Properties predicted by machine learning for real and hypothetical materials (not first-principles results):

Crystal; Space group; Method; Remark; Result
Ag2CoBO4; I-4; ML-r²SCAN; -; maximum phonon gap 136 cm⁻¹
a-La55Si45; -; ML-r2SCAN+rVV10; a learned potential made the glass; avg. bond length 3.25 Å
B4H6O2Br2; P21/c; ML-r2SCAN+rVV10 shifted to the HSE06 gap; -; long-wavelength refractive index 1.7
TiK2Si6O15; P-1; ML-r²SCAN; -; hole Fröhlich coupling constant 10